Compound & Space group & System & Method & Result \\
\hline
Ag$_{3}$BiO$_{4}$ & No. 42 & - & ML-r²SCAN & mean vibrational frequency 225 cm^-1 \\
RbNa$_{2}$Be$_{6}$(BO$_{3}$)$_{5}$ & No. 5 & - & ML-r²SCAN & I$_{IR}$ of the strongest band 3451 km/mol \\
MnSnP$_{2}$S$_{6}$ & No. 198 & (201)-oriented surface & ML-r2SCAN+rVV10 & mean of the two principal surface stresses (tension positive) 0.13 N/m \\
CsH2SiF7 & Pna21 & - & ML-r²SCAN & total infrared absorption intensity 7923 km/mol \\